Values estimated by a neural network for possibly hypothetical materials (not first-principles results)

With ML-r²SCAN, we obtain for ErBe12V3Cd3Ru3 (space group R3m) a bulk modulus B of 142 GPa.